Formula; Method; Remark; Material density [g/cm^3]
a-(La2O3)0.575(PbO)0.425; ML-r2SCAN+rVV10; a learned potential made the glass; 6.76
a-(In2O3)0.333(ZnO)0.45(Ga2O3)0.217; ML-r2SCAN+rVV10; a learned potential made the glass; 6.12
a-Ge18Te18Se64; ML-r2SCAN+rVV10; a learned potential made the glass; 4.51
amorphous In47P37Ga16 oxide; ML-r2SCAN+rVV10; a learned potential made the glass; 4.89
amorphous B56Fe35Y9 oxynitride with 22% N; ML-r2SCAN+rVV10; a learned potential made the glass; 3.47
a-Al0.43Zr0.33Hf0.24O1.53N0.17; ML-r2SCAN+rVV10; a learned potential made the glass; 5.80
a-(Ta2O5)0.299(Al2O3)0.274(SiO2)0.291(Sc2O3)0.137; ML-r2SCAN+rVV10; a learned potential made the glass; 5.12
amorphous La53Si25Co22 oxide; ML-r2SCAN+rVV10; a learned potential made the glass; 5.40
amorphous B54In36Zr10 oxide; ML-r2SCAN+rVV10; a learned potential made the glass; 4.51
a-Ge41Te36Se23; ML-r2SCAN+rVV10; a learned potential made the glass; 5.09
amorphous Y66La29Co5 oxynitride with 74% N; ML-r2SCAN+rVV10; a learned potential made the glass; 5.41
a-As23Sb39Se16S22; ML-r2SCAN+rVV10; a learned potential made the glass; 4.92
a-Al0.69La0.31O0.719N0.521; ML-r2SCAN+rVV10; a learned potential made the glass; 4.44
amorphous La48Co25Y17Ta10 oxide; ML-r2SCAN+rVV10; a learned potential made the glass; 6.27
a-(HfO2)0.985(Y2O3)0.015; ML-r2SCAN+rVV10; a learned potential made the glass; 9.41
amorphous Sb17As11Se72; ML-r2SCAN+rVV10; a learned potential made the glass; 4.75
a-Si0.82Te0.18O0.8N0.8; ML-r2SCAN+rVV10; a learned potential made the glass; 3.37
a-(P2O5)0.695(PbO)0.305; ML-r2SCAN+rVV10; a learned potential made the glass; 3.60
a-W34Ge21Si34Se11; ML-r2SCAN+rVV10; a learned potential made the glass; 9.34
a-Ge18Sb3Te79; ML-r2SCAN+rVV10; a learned potential made the glass; 5.50
a-(Ta2O5)0.8(Ga2O3)0.105(GeO2)0.095; ML-r2SCAN+rVV10; a learned potential made the glass; 7.09
a-Si0.92Ca0.08O1.543N0.251; ML-r2SCAN+rVV10; a learned potential made the glass; 2.43
boron barium oxynitride glass (Ba/(B+Ba) = 0.48, N/(N+O) = 0.05); ML-r2SCAN+rVV10; a learned potential made the glass; 4.36
a-(SrO)0.82(GeO2)0.18; ML-r2SCAN+rVV10; a learned potential made the glass; 4.54
a-Ta12Si11B19P58; ML-r2SCAN meta-GGA; a learned potential made the glass; 5.11
Hf₀.₆₆Y₀.₂₁B₀.₁₃O₁.₈₃ glass; ML-r2SCAN+rVV10; a learned potential made the glass; 7.92
La₀.₅₈Si₀.₃₂Hf₀.₁O₁.₇₁ glass; ML-r2SCAN+rVV10; a learned potential made the glass; 5.59
amorphous Ta39Hf31Al30 oxide; ML-r2SCAN+rVV10; a learned potential made the glass; 7.26
a-(Ta2O5)0.429(SrO)0.257(ZrO2)0.171(SiO2)0.143; ML-r2SCAN+rVV10; a learned potential made the glass; 6.51
amorphous Y34Si33B21Zr12 oxide; ML-r2SCAN+rVV10; a learned potential made the glass; 3.80
a-(ZnO)0.471(Ta2O5)0.176(MgO)0.306(TeO2)0.047; ML-r2SCAN+rVV10; a learned potential made the glass; 6.27
a-Zr49As13Te38; ML-r2SCAN+rVV10; a learned potential made the glass; 6.18